Neural-network predictions (not first-principles results).

[ML-r2SCAN] crystalline MoAlN₂–a-HfSiO₄ interface (remark: a learned potential made the glass): unrelaxed interfacial separation energy per unit area = 1.68 J m-2
[ML-r2SCAN] Nb₃Lu–a-HfSiO₄ interface (remark: a learned potential made the glass): unrelaxed interfacial separation energy per unit area = 2.56 J m-2
[ML-r2SCAN] RuW–a-HfSiO₄ interface, with 7 O/nm² at the interface (remark: a learned potential made the glass): unrelaxed interfacial separation energy per unit area = 1.22 J m-2
[ML-r2SCAN] RhSc on amorphous HfO2 (remark: a learned potential made the glass): unrelaxed interfacial separation energy per unit area = 3.42 J m-2
[ML-r2SCAN] crystalline Re₃Pt–a-ZrO₂ interface, with 2 O/nm² at the interface (remark: a learned potential made the glass): unrelaxed interfacial separation energy per unit area = 2.34 J m-2
[ML-r2SCAN] AlY on amorphous HfO2 (remark: a learned potential made the glass): unrelaxed interfacial separation energy per unit area = 3.04 J m-2
[ML-r2SCAN] crystalline RuTa on amorphous HfO2 with 7 O/nm² between them (remark: a learned potential made the glass): unrelaxed interfacial separation energy per unit area = 2.91 J m-2
[ML-r2SCAN] Cr₃Sb–a-HfO₂ interface (remark: a learned potential made the glass): unrelaxed interfacial separation energy per unit area = 0.82 J m-2
[ML-r2SCAN] crystalline TiC on amorphous ZrO2 with 2 O/nm² between them (remark: a learned potential made the glass): unrelaxed interfacial separation energy per unit area = 4.61 J m-2
[ML-r2SCAN] Ba₃Ir–a-ZrO₂ interface (remark: a learned potential made the glass): unrelaxed interfacial separation energy per unit area = 2.58 J m-2
[ML-r2SCAN] MoSr–a-Al₂O₃ interface, with 7 O/nm² at the interface (remark: a learned potential made the glass): unrelaxed interfacial separation energy per unit area = 2.17 J m-2
[ML-r2SCAN] Cd–a-Al₂O₃ interface (remark: a learned potential made the glass): unrelaxed interfacial separation energy per unit area = 0.45 J m-2
[ML-r2SCAN] crystalline W3MoC4 on amorphous HfO2 (remark: a learned potential made the glass): unrelaxed interfacial separation energy per unit area = 1.62 J m-2
[ML-r2SCAN] Pr₃Nb–a-Al₂O₃ interface (remark: a learned potential made the glass): unrelaxed interfacial separation energy per unit area = 3.15 J m-2
[ML-r2SCAN] Y₃Ni–a-ZrO₂ interface (remark: a learned potential made the glass): unrelaxed interfacial separation energy per unit area = 4.44 J m-2
[ML-r2SCAN] Os₃Al–a-HfSiO₄ interface (remark: a learned potential made the glass): unrelaxed interfacial separation energy per unit area = 1.44 J m-2
[ML-r2SCAN] crystalline V3TiN4 on amorphous HfSiO4 (remark: a learned potential made the glass): unrelaxed interfacial separation energy per unit area = 0.93 J m-2
[ML-r2SCAN] largely disordered BaZr–a-ZrO₂ interface, with 2 O/nm² at the interface (remark: a learned potential made the glass): unrelaxed interfacial separation energy per unit area = 3.64 J m-2
[ML-r2SCAN] PtNb–a-ZrO₂ interface (remark: a learned potential made the glass): unrelaxed interfacial separation energy per unit area = 3.13 J m-2
[ML-r2SCAN] AlRu on amorphous HfSiO4 (remark: a learned potential made the glass): unrelaxed interfacial separation energy per unit area = 1.36 J m-2
[ML-r2SCAN] Ta₃Be–a-Al₂O₃ interface (remark: a learned potential made the glass): unrelaxed interfacial separation energy per unit area = 2.98 J m-2
[ML-r2SCAN] Nb₃Ir–a-HfO₂ interface, with 4.5 O/nm² at the interface (remark: a learned potential made the glass): unrelaxed interfacial separation energy per unit area = 3.58 J m-2
[ML-r2SCAN] crystalline Hf₃FeC₄–a-Al₂O₃ interface (remark: a learned potential made the glass): unrelaxed interfacial separation energy per unit area = 1.61 J m-2
[ML-r2SCAN] Ti₃Ta–a-HfO₂ interface, with 2 O/nm² at the interface (remark: a learned potential made the glass): unrelaxed interfacial separation energy per unit area = 4.00 J m-2
[ML-r2SCAN] crystalline Zr₃TiN₄–a-ZrO₂ interface (remark: a learned potential made the glass): unrelaxed interfacial separation energy per unit area = 2.50 J m-2
[ML-r2SCAN] WZr–a-SiO₂ interface (remark: a learned potential made the glass): unrelaxed interfacial separation energy per unit area = 2.75 J m-2
[ML-r2SCAN] crystalline IrNi–a-HfSiO₄ interface (remark: a learned potential made the glass): unrelaxed interfacial separation energy per unit area = 0.88 J m-2
[ML-r2SCAN] crystalline HfAlC₂–a-ZrO₂ interface (remark: a learned potential made the glass): unrelaxed interfacial separation energy per unit area = 3.66 J m-2
[ML-r2SCAN] crystalline HfNbN2 on amorphous ZrO2 (remark: a learned potential made the glass): unrelaxed interfacial separation energy per unit area = 1.81 J m-2
[ML-r2SCAN] La₃Ir–a-ZrO₂ interface (remark: a learned potential made the glass): unrelaxed interfacial separation energy per unit area = 3.51 J m-2
[ML-r2SCAN] Ru₃W–a-SiO₂ interface (remark: a learned potential made the glass): unrelaxed interfacial separation energy per unit area = 1.01 J m-2
[ML-r2SCAN] PbPd–a-Al₂O₃ interface (remark: a learned potential made the glass): unrelaxed interfacial separation energy per unit area = 0.23 J m-2